The numbers that follow are not calculations or measurements: all are machine-learned estimates of what the specified method would give. Some random noise has been added.

For a defect pair in InGaAs2 with substitutional Ti on the In site next to an extra Sc atom between lattice sites, we find the surrogate HSE06 neutral-pair binding energy to be about 0.5 eV.
We report the surrogate HSE06 pair binding energy (neutral charge states, negative if unbound) for the V_N defect with Nb at a site normally held by B as its nearest neighbour in cubic BN as about 4.6 eV.
Based on surrogate HSE06, the defect-pair binding energy for an empty Y lattice site as a nearest neighbour of one Nb atom in place of a host Y atom in bixbyite Y2O3 (remark: all defects neutral) is estimated at 6.3 eV.
The surrogate HSE06 result for the neutral complex binding energy of a vacancy left by a missing Zr atom in HfZrO4 (Pc) after capturing interstitial B is 9.0 eV.
For a system consisting of S substituting for O and a single Ti atom replacing Hf in adjacent positions in the HfO2 (Pca21) lattice, the surrogate HSE06 pair binding energy (energy of the isolated neutral defects minus that of the neutral pair) is about 1.1 eV.
The surrogate HSE06 result for the defect-pair binding energy of substitutional Se on the F site next to Te substituting for F in CaF2 (Fm-3m) (remark: all defects neutral) is 2.1 eV.
The predicted binding energy (drop in energy from two distant neutral defects to one neutral pair) for Ag on the In sublattice as a nearest neighbour of the Cu_In substitutional defect in zinc-blende InP, using surrogate HSE06, is about -0.1 eV.
Evaluating the neutral complex binding energy for the nearest-neighbour configuration of Pd occupying one Zr site and As occupying one O site in zircon, ZrSiO4 with surrogate HSE06 gives about 3.80 eV.
The predicted defect-defect binding energy for a pair of adjacent defects in InGaZnO4 (P2/m) comprising an extra Nb atom between lattice sites and the H-on-O substitution (remark: all defects neutral), using surrogate HSE06, is 0.8 eV.
The surrogate HSE06 data give the pair binding energy (neutral charge states, negative if unbound) for an empty Ga lattice site in GaP after capturing the Na interstitial as 3.3 eV.
Our surrogate HSE06 estimate of the binding energy (neutral pair relative to its separate neutral parts, positive if bound) for the Y vacancy and Al on the Y sublattice in adjacent positions in the bixbyite Y2O3 lattice is -0.10 eV.
In surrogate HSE06, the binding energy (drop in energy from two distant neutral defects to one neutral pair) associated with the Ni_i defect and one Cl atom in place of a host O atom side by side in rutile TiO2 is about -0.7 eV.
Modelling the N-on-O substitution directly beside an empty O lattice site in SrTiO3 (I4/mcm) (remark: all defects neutral) with surrogate HSE06, one finds that the binding energy is about 2.7 eV.
With exchange and correlation described by surrogate HSE06, the neutral complex binding energy for the product of O at an interstitial site falling into a vacancy on the Zn sublattice in InGaZnO4 (P2/m) is 1.69 eV.
Method: surrogate HSE06; property: pair binding energy; structure: bulk hexagonal BN with one As atom in place of a host B atom sitting right next to the N interstitial (remark: all defects neutral); value: about 3.3 eV.
Result for the N vacancy immediately neighbouring F on the N sublattice in bulk hexagonal BN, surrogate HSE06 level, binding energy (drop in energy from two distant neutral defects to one neutral pair): about 4.5 eV.
As for monolayer MoSe2 containing an added Ni atom on top of the layer and a single Pt adatom as nearest neighbours, the binding energy (neutral pair relative to its separate neutral parts, positive if bound) with surrogate HSE06 comes out at 1.6 eV.
